Machine-learning estimates, not calculations

When the chlorine-palladium pair (Cl_Ge–Pd_Ge) in diamond-cubic germanium (Fd3̄m) is calculated with ML-predicted HSE06, the binding energy (neutral pair from neutral constituents, energy cost of separating the pair) is 1.97 eV.
When the niobium-niobium pair (Nb_Si–Nb_Si) in quartz (silicon dioxide) (P3₂21) is calculated with ML-HSE06, the binding energy (Nb_Si⁰ + Nb_Si⁰ ⇌ (Nb_Si–Nb_Si)⁰, energy cost of separating the pair) is 1.1 eV.
When the zinc-carbon pair (Zn_Ga–Cᵢ) in zinc-blende gallium(III) phosphide is calculated with surrogate HSE06, the binding energy (Zn_Ga⁻ + Cᵢ⁻ ⇌ (Zn_Ga–Cᵢ)²⁻, energy cost of separating the pair) is -0.18 eV.
When the arsenic-cadmium pair (As_N–Cd_Al) in w-aluminum nitride is calculated with estimated HSE06, the binding energy (As_N⁺ + Cd_Al⁻ ⇌ (As_N–Cd_Al)⁰, energy cost of separating the pair) is 1.07 eV.
When the indium-vacancy pair (In_Y–V_O) in cubic yttrium(III) oxide is calculated with ML-estimated HSE06, the binding energy (In_Y²⁻ + V_O⁰ ⇌ (In_Y–V_O)²⁻, energy cost of separating the pair) is 1.12 eV.
We ran ML-estimated HSE06 on the strontium-beryllium pair (Sr_Ga–Beᵢ) in wurtzite gallium(III) nitride (P6₃mc) and found that its binding energy (Sr_Ga⁻ + Beᵢ²⁺ ⇌ (Sr_Ga–Beᵢ)⁺, energy cost of separating the pair) is 1.54 eV.
We ran ML-estimated HSE06 on phosphorus interstitial migration in tungsten diselenide (P6₃/mmc) (bulk 2H, -1 charge state) and found that its migration barrier is 1.21 eV.
We ran ML-estimated HSE06 on Hf on Be's site next to La on Be's site in wurtzite BeO (P63mc) and found that its binding energy (Hf_Be⁰ + La_Be⁺ ⇌ (Hf_Be–La_Be)⁺, energy cost of separating the pair) is 0.82 eV.